Approximate values from a learned model (not calculations)

compound, symmetry, functional, εs
Bi4Al6O15, C2/c, ML-r2SCAN, 17.3
Sr3Tm2Ge3O12, Ia-3d, ML-r2SCAN, 10.3
bismuth aluminum sulfide Bi3Al5S12, "Ia-3d, no. 230", ML-r2SCAN+rVV10 and PBEsol+U, 42.0
ordered ZnS0.5Se0.5, "P-4m2, no. 115", ML-HSEsol, 8.7
strontium beryllium tin oxide SrBe4SnO7, "P63mc, no. 186", ML-r2SCAN+rVV10, 10.6
HgZn4Se4S, Imm2, ML-r2SCAN and r2SCAN+rVV10, 11.2
thallium gallium hydride TlGaH4, "P-1, no. 2", "ML-r2SCAN+U, with HSE06's ε∞", 12.1
Sr2Mg3P4, P21/c, ML-r2SCAN, 15.8